# Predictions of a model fitted to DFT for real and hypothetical materials (not first-principles results)

With ML-r²SCAN+U, we obtain for TcH<sub>8</sub>As<sub>4</sub>O<sub>16</sub> (space group P-1) (temperature: 300 K) a lattice thermal conductivity of 2.41 W m-1 K-1.

Calculations on Mn<sub>3</sub>Ni<sub>4</sub> (space group I4/mmm) with ML-r2SCAN meta-GGA yield a single-crystal elastic constant C11 of 231 GPa.

Calculations on ZnGaBO<sub>4</sub> (space group Imma) with ML-r2SCAN meta-GGA yield a conduction-band Fröhlich electron–phonon coupling constant of 1.52.

Calculations on TlPdF6 (space group P-1) (at 300 K) with ML-r2SCAN meta-GGA yield a constant-volume volumetric heat capacity ρc_v of 2.53 MJ/(m³ K).

Calculations on AcNbO<sub>4</sub> (space group I4<sub>1</sub>/a) with ML-r2SCAN meta-GGA yield an electron effective mass along c of 10.3 m₀.

With ML-r²SCAN+rVV10 with HSE06 band edges, we obtain for a substitutional Ni impurity at the S site in Cd<sub>5</sub>TeS<sub>4</sub> (space group I-4m2) (Δμ at the growth limit of lowest defect ΔH<sub>f</sub>) (remark: further charges may be stable) a defect formation energy of the 0 charge state for E<sub>F</sub> at the valence band edge of 1.81 eV.

With ML-r2SCAN meta-GGA, we obtain for LaYPdCu (space group P-4m2) a reflectance at 450 nm of 42.2 %.

With ML-r²SCAN + spin-orbit coupling, we obtain for Cs<sub>2</sub>HgO<sub>2</sub> (space group I4/mmm) a valence-band linear Rashba/Dresselhaus spin-splitting coefficient of 0.0000 eV Å.

With ML-r2SCAN meta-GGA, we obtain for Ca<sub>6</sub>Sc<sub>2</sub>Ti<sub>2</sub>In<sub>2</sub>Au<sub>9</sub> (space group F-43m) (remark: probably metallic, and in good metals electrons carry most of the heat) a κ<sub>L</sub>,min of 0.499 W m-1 K-1.

Calculations on LaHg<sub>3</sub>Se<sub>2</sub>F<sub>4</sub> (space group I4/m) (temperature: 300 K) with ML-r²SCAN+rVV10 yield a lattice thermal conductivity of 0.87 W m-1 K-1.

Calculations on TaMn<sub>2</sub>Al<sub>5</sub> (space group I4/mmm) with ML-r2SCAN meta-GGA yield an absorptive part ε<sub>2</sub> of the interband dielectric function averaged from 800 to 2500 nm of 33.2.

With ML-r2SCAN meta-GGA, we obtain for Mg<sub>2</sub>Ru<sub>2</sub>Al (space group C2/c) a smallest intraband plasma frequency of 2.03 eV.